Machine-learning estimates, not calculations

We ran ML-hybrid DFT (HSE06) on K on Al's site next to a vacancy of Al in wurtzite AlN [P63mc] and found that its binding energy of the complex for ($\mathrm{K_{Al}}$–$\mathrm{V_{Al}}$)$^{2-}$ from $\mathrm{K_{Al}}^{2-}$ + $\mathrm{V_{Al}}^{0}$ (isolated defects minus complex) is 1.74 eV.
When C on Sn's site next to P on O's site in rutile SnO2 [P42/mnm] is calculated with ML-predicted hybrid DFT (HSE06), the binding energy of the complex for ($\mathrm{C_{Sn}}$–$\mathrm{P_{O}}$)$^{5+}$ from $\mathrm{C_{Sn}}^{0}$ + $\mathrm{P_{O}}^{5+}$ (isolated defects minus complex) is 3.46 eV.
We ran ML-hybrid DFT (HSE06) on the complex formed by the fluorine interstitial and carbon replacing tungsten ($\mathrm{F_{i}}$–$\mathrm{C_{W}}$) in 2H-tungsten diselenide and found that its binding energy of the complex for ($\mathrm{C_{W}}$–$\mathrm{F_{i}}$)$^{-}$ from $\mathrm{C_{W}}^{0}$ + $\mathrm{F_{i}}^{-}$ (isolated defects minus complex) is 0.34 eV.
When the complex formed by the sodium interstitial and substitutional scandium ($\mathrm{Na_{i}}$–$\mathrm{Sc_{Si}}$) in silicon is calculated with estimated hybrid DFT (HSE06), the binding energy of the complex for neutral defects (isolated defects minus complex) is 1.62 eV.
When the complex formed by the nickel interstitial and the lithium interstitial ($\mathrm{Ni_{i}}$–$\mathrm{Li_{i}}$) in germanium is calculated with surrogate hybrid DFT (HSE06), the binding energy of the complex for E$_F$ at the CBM (isolated defects minus complex) is 0.11 eV.
We ran ML-hybrid DFT (HSE06) on the complex formed by the manganese interstitial and carbon replacing aluminum ($\mathrm{Mn_{i}}$–$\mathrm{C_{Al}}$) in alpha-alumina and found that its binding energy of the complex for ($\mathrm{C_{Al}}$–$\mathrm{Mn_{i}}$)$^{5+}$ from $\mathrm{C_{Al}}^{+}$ + $\mathrm{Mn_{i}}^{4+}$ (isolated defects minus complex) is 0.42 eV.
We ran estimated hybrid DFT (HSE06) on the complex formed by the iron interstitial and a vacancy on the silicon sublattice ($\mathrm{Fe_{i}}$–$\mathrm{V_{Si}}$) in 4H-silicon carbide and found that its binding energy of the complex for ($\mathrm{V_{Si}}$–$\mathrm{Fe_{i}}$)$^{+}$ from $\mathrm{V_{Si}}^{0}$ + $\mathrm{Fe_{i}}^{+}$ (isolated defects minus complex) is 3.16 eV.
When the complex formed by zirconium replacing gallium and fluorine replacing nitrogen ($\mathrm{Zr_{Ga}}$–$\mathrm{F_{N}}$) in gallium nitride is calculated with surrogate hybrid DFT (HSE06), the binding energy of the complex for ($\mathrm{F_{N}}$–$\mathrm{Zr_{Ga}}$)$^{+}$ from $\mathrm{F_{N}}^{0}$ + $\mathrm{Zr_{Ga}}^{+}$ (isolated defects minus complex) is 0.56 eV.
When the complex formed by the vanadium interstitial and the hydrogen interstitial in zinc oxide is calculated with ML-hybrid DFT (HSE06), the binding energy of the complex for ($\mathrm{H_{i}}$–$\mathrm{vanadium_{i}}$)$^{2+}$ from $\mathrm{H_{i}}^{+}$ + $\mathrm{vanadium_{i}}^{+}$ (isolated defects minus complex) is -0.21 eV.
When the complex formed by the nitrogen interstitial and the nitrogen interstitial ($\mathrm{N_{i}}$–$\mathrm{N_{i}}$) in monoclinic hafnium oxide is calculated with ML-hybrid DFT (HSE06), the binding energy of the complex for neutral defects (isolated defects minus complex) is 1.87 eV.
When Zr on Be's site next to interstitial H in wurtzite BeO [P63mc] is calculated with surrogate hybrid DFT (HSE06), the binding energy of the complex for E$_F$ at the CBM (isolated defects minus complex) is 0.26 eV.
We ran surrogate hybrid DFT (HSE06) on the complex formed by titanium replacing germanium and lithium replacing germanium ($\mathrm{Ti_{Ge}}$–$\mathrm{Li_{Ge}}$) in rutile germanium dioxide and found that its binding energy of the complex for E$_F$ at the VBM (isolated defects minus complex) is 0.3 eV.
We ran surrogate hybrid DFT (HSE06) on the complex formed by calcium replacing indium and silver replacing indium ($\mathrm{Ca_{In}}$–$\mathrm{Ag_{In}}$) in c-indium oxide and found that its binding energy of the complex for ($\mathrm{Ag_{In}}$–$\mathrm{Ca_{In}}$)$^{3-}$ from $\mathrm{Ag_{In}}^{2-}$ + $\mathrm{Ca_{In}}^{-}$ (isolated defects minus complex) is -0.74 eV.
We ran estimated hybrid DFT (HSE06) on the complex formed by the lithium interstitial and silver replacing silicon ($\mathrm{Li_{i}}$–$\mathrm{Ag_{Si}}$) in quartz (silica) [P3$_2$21] and found that its binding energy of the complex for ($\mathrm{Ag_{Si}}$–$\mathrm{Li_{i}}$)$^{0}$ from $\mathrm{Ag_{Si}}^{-}$ + $\mathrm{Li_{i}}^{+}$ (isolated defects minus complex) is 2.01 eV.
We ran surrogate hybrid DFT (HSE06) on the complex formed by the chlorine interstitial and a vacancy on the gallium sublattice ($\mathrm{Cl_{i}}$–$\mathrm{V_{Ga}}$) in gallium arsenide and found that its binding energy of the complex for ($\mathrm{V_{Ga}}$–$\mathrm{Cl_{i}}$)$^{0}$ from $\mathrm{V_{Ga}}^{-}$ + $\mathrm{Cl_{i}}^{+}$ (isolated defects minus complex) is 1.8 eV.
When the complex formed by the copper interstitial and manganese replacing boron ($\mathrm{Cu_{i}}$–$\mathrm{Mn_{B}}$) in h-boron nitride is calculated with surrogate hybrid DFT (HSE06), the binding energy of the complex for ($\mathrm{Mn_{B}}$–$\mathrm{Cu_{i}}$)$^{0}$ from $\mathrm{Mn_{B}}^{-}$ + $\mathrm{Cu_{i}}^{+}$ (isolated defects minus complex) is 2.36 eV.
When the complex formed by an oxygen-on-zirconium antisite defect and gallium replacing zirconium ($\mathrm{O_{Zr}}$–$\mathrm{Ga_{Zr}}$) in monoclinic zirconia is calculated with ML-predicted hybrid DFT (HSE06), the binding energy of the complex for ($\mathrm{Ga_{Zr}}$–$\mathrm{O_{Zr}}$)$^{-}$ from $\mathrm{Ga_{Zr}}^{-}$ + $\mathrm{O_{Zr}}^{0}$ (isolated defects minus complex) is 0.55 eV.
When Fe on Ga's site next to a vacancy of Ga in InGaZnO4 [P2/m] (an ordered alloy) is calculated with ML-hybrid DFT (HSE06), the binding energy of the complex for ($\mathrm{Fe_{Ga}}$–$\mathrm{V_{Ga}}$)$^{0}$ from $\mathrm{Fe_{Ga}}^{0}$ + $\mathrm{V_{Ga}}^{0}$ (isolated defects minus complex) is 0.32 eV.
We ran estimated hybrid DFT (HSE06) on the complex formed by scandium replacing molybdenum and carbon replacing sulfur ($\mathrm{Sc_{Mo}}$–$\mathrm{C_{S}}$) in 2H-molybdenum disulfide and found that its binding energy of the complex for neutral defects (isolated defects minus complex) is 0.67 eV.
We ran ML-predicted hybrid DFT (HSE06) on the complex formed by tellurium replacing phosphorus and chlorine replacing phosphorus ($\mathrm{Te_{P}}$–$\mathrm{Cl_{P}}$) in gallium phosphide and found that its binding energy of the complex for ($\mathrm{Cl_{P}}$–$\mathrm{Te_{P}}$)$^{2+}$ from $\mathrm{Cl_{P}}^{+}$ + $\mathrm{Te_{P}}^{+}$ (isolated defects minus complex) is -0.24 eV.
We ran ML-predicted hybrid DFT (HSE06) on Ga on Zr's site next to Ti on Hf's site in HfZrO4 [Pc] (an ordered alloy) and found that its binding energy of the complex for Fermi level at the host's own trapped hole's level (isolated defects minus complex) is 0.12 eV.
We ran ML-estimated hybrid DFT (HSE06) on the complex formed by the nitrogen interstitial and a native gallium interstitial ($\mathrm{N_{i}}$–$\mathrm{Ga_{i}}$) in β-gallium oxide and found that its binding energy of the complex for ($\mathrm{Ga_{i}}$–$\mathrm{N_{i}}$)$^{2+}$ from $\mathrm{Ga_{i}}^{3+}$ + $\mathrm{N_{i}}^{-}$ (isolated defects minus complex) is 2.5 eV.
We ran surrogate hybrid DFT (HSE06) on the complex formed by zirconium replacing silicon and titanium replacing silicon ($\mathrm{Zr_{Si}}$–$\mathrm{Ti_{Si}}$) in beta-silicon nitride [P6$_3$/m] and found that its binding energy of the complex for ($\mathrm{Ti_{Si}}$–$\mathrm{Zr_{Si}}$)$^{-}$ from $\mathrm{Ti_{Si}}^{-}$ + $\mathrm{Zr_{Si}}^{0}$ (isolated defects minus complex) is 0.21 eV.
When the complex formed by an oxygen-on-nitrogen antisite defect and beryllium replacing silicon ($\mathrm{O_{N}}$–$\mathrm{Be_{Si}}$) in disilicon dinitride oxide [Cmc2$_1$] is calculated with surrogate hybrid DFT (HSE06), the binding energy of the complex for ($\mathrm{Be_{Si}}$–$\mathrm{O_{N}}$)$^{-}$ from $\mathrm{Be_{Si}}^{2-}$ + $\mathrm{O_{N}}^{+}$ (isolated defects minus complex) is 3.12 eV.
We ran estimated hybrid DFT (HSE06) on Be on La's site next to interstitial N in hexagonal La2O3 [P-3m1] and found that its binding energy of the complex for neutral defects (isolated defects minus complex) is 2.47 eV.
When Y on Sn's site next to interstitial Cl in α-SnO [P4/nmm] is calculated with ML-estimated hybrid DFT (HSE06), the binding energy of the complex for ($\mathrm{Y_{Sn}}$–$\mathrm{Cl_{i}}$)$^{2+}$ from $\mathrm{Y_{Sn}}^{+}$ + $\mathrm{Cl_{i}}^{+}$ (isolated defects minus complex) is 0.14 eV.